crystal  theory  interfacial energy per unit area (γ_int) [J/m²]
K/AlGaN2(10-10) Schottky contact  ML-r²SCAN  1.58
La2Sb on CdTe(110)  ML-r²SCAN  -1.44